Task: estimate the ML-r²SCAN+rVV10 with HSE06 band edges result for PtS$_2$ monolayer in contact with Ta(111) (remark: this method failed a lab check).
Answer: φ$_{Bn}$ 2.06 eV

Q: What does ML-r²SCAN+rVV10 with HSE06 band edges give for MoSSe monolayer (Se side down) in contact with Fe(100) (remark: this method failed a lab check)?
A: The φ$_{Bn}$ is 0.63 eV.

Q: What does ML-r²SCAN+rVV10 with HSE06 band edges give for InSe monolayer in contact with NiSi$_2$(111) (remark: this method failed a lab check)?
A: The φ$_{Bn}$ is 0.48 eV.

Task: estimate the ML-r²SCAN+rVV10 with HSE06 band edges result for monolayer ZrS2 on ZrTe2 (remark: this method failed a lab check).
Answer: φ$_{Bn}$ 0.27 eV

Q: What does ML-r²SCAN+rVV10 with HSE06 band edges give for WSSe monolayer (Se side down) in contact with IrO$_2$(110) (remark: this method failed a lab check)?
A: The φ$_{Bn}$ is 1.92 eV.

Q: What does ML-r²SCAN+rVV10 with HSE06 band edges give for monolayer GaS on VN(100) (remark: this method failed a lab check)?
A: The φ$_{Bn}$ is 0.40 eV.

Task: estimate the ML-r²SCAN+rVV10 with HSE06 band edges result for Bi$_2$Te$_3$ monolayer in contact with Co(0001) (remark: this method failed a lab check).
Answer: φ$_{Bn}$ -0.82 eV

Task: estimate the ML-r²SCAN+rVV10 with HSE06 band edges result for GaSe monolayer in contact with Sn(100) (remark: this method failed a lab check).
Answer: φ$_{Bn}$ 0.86 eV

Q: What does ML-r²SCAN+rVV10 with HSE06 band edges give for BiOCl monolayer in contact with RuO$_2$(110) (remark: this method failed a lab check)?
A: The φ$_{Bn}$ is 0.52 eV.

Q: What does ML-r²SCAN+rVV10 with HSE06 band edges give for GeSe monolayer in contact with Cd(10$\bar{1}$0) (remark: this method failed a lab check)?
A: The φ$_{Bn}$ is 0.76 eV.

Task: estimate the ML-r²SCAN+rVV10 with HSE06 band edges result for SnSe$_2$ monolayer in contact with Al(110) (remark: this method failed a lab check).
Answer: φ$_{Bn}$ 0.43 eV

Task: estimate the ML-r²SCAN+rVV10 with HSE06 band edges result for SnS monolayer in contact with Ti$_3$C$_2$Cl$_2$ (remark: this method failed a lab check).
Answer: φ$_{Bn}$ 1.63 eV